Calculated results with some random noise added

approximate HSE06 run on beta-Si3N4, Al_{Si}-Mg_{Si} complex (remark: the host may rearrange around Al_Si–Mg_Si(+1)) finished: transition level above valence band (+1/0) = -0.34 eV
approximate HSE06 run on monoclinic HfO2 (P21/c), Ti on Hf's site next to a vacancy of O finished: binding energy (positive if they attract) (between neutral defects) = 1.08 eV
approximate HSE06 run on zinc-blende InP (F-43m), Se on P's site next to a vacancy of In (remark: Se_P–v_In can rearrange into a lower defect; v_In can rearrange into a lower defect) finished: binding energy (positive if they attract) (Se_P(+1) + v_In(-2) → Se_P–v_In(-1)) = 0.96 eV
approximate HSE06 run on α-Al2O3 (R-3c, rhombohedral), Si_{Al}-V_{O} complex (remark: Si_Al–v_O(-3) can rearrange into a lower defect; Si_Al–v_O can rearrange into a lower defect; some electrons of Si_Al(-3) may be the host's own) finished: binding energy (positive if they attract) (Si_Al(-3) + v_O(0) → Si_Al–v_O(-3)) = 3.07 eV
approximate HSE06 run on ZnO, S_{O} defect (remark: the host may rearrange around S_O(+2)) finished: transition level above valence band (+2/0) = -0.17 eV
approximate HSE06 run on low quartz (SiO2), Al_{Si}-H_{i} complex (remark: Al_Si–H_i(-2) is lower with its parts further apart) finished: binding energy (positive if they attract) (Fermi level at the conduction band's bottom) = -1.18 eV
approximate HSE06 run on monoclinic ZrO2, Hf_{Zr}-Mg_{Zr} complex finished: binding energy (positive if they attract) (Hf_Zr(0) + Mg_Zr(0) → Hf_Zr–Mg_Zr(0)) = 0.03 eV
approximate HSE06 run on β-Ga2O3 (C2/m), Be on Ga's site next to Cl on O's site finished: transition level above valence band (+2/+1) = 0.69 eV
approximate HSE06 run on bixbyite In2O3 (Ia-3, cubic), Mo_{In}-V_{In} complex (remark: the host may rearrange around Mo_In–v_In(+3)) finished: transition level above valence band (+3/0) = 1.21 eV
approximate HSE06 run on 4H-SiC (P63mc), P on Si's site next to a vacancy of Si (remark: P_Si–v_Si can rearrange into a lower defect) finished: transition level above valence band (-1/-2) = 2.45 eV
approximate r²SCAN run on BN (P63/mmc), Ag migration by the interstitial mechanism, hexagonal, charge 0, unpaired electrons: 1 finished: migration barrier (within the (0 0 1) plane) = 0.1 eV
approximate HSE06 run on GaN, Sc_{Ga}-F_{i} complex (remark: Sc_Ga–F_i(+1) can rearrange into a lower defect; Sc_Ga–F_i can rearrange into a lower defect; the host may rearrange around Sc_Ga–F_i(+1); F_i can rearrange into a lower defect) finished: binding energy (positive if they attract) (Sc_Ga(0) + F_i(+1) → Sc_Ga–F_i(+1)) = 0.37 eV
approximate r²SCAN run on TaC (Fm-3m, cubic), diffusion of the Cr_{Ta}-V_{Ta} complex, rock-salt (remark: The lowest form has the vacancy as far from the guest as the definition allows, so they may repel, and be kept together only by the definition) finished: migration barrier (in all three dimensions) = 4.91 eV
approximate r²SCAN run on GeO2 (P3121, trigonal), B_{i} migration, α-quartz, q = +1 finished: migration barrier (in all three dimensions) = 2.89 eV
approximate r²SCAN run on BeO (P63mc, hexagonal), C_{i} migration, wurtzite, q = -2 finished: migration barrier (in all three dimensions) = 1.33 eV
approximate r²SCAN run on YF3 (Pnma), Si migration by the interstitial mechanism, orthorhombic, charge +4 (remark: 1 of the search's elastic bands or relaxations gave no result, which could hide a lower path) finished: migration barrier (along [0 1 0]) = 2.05 eV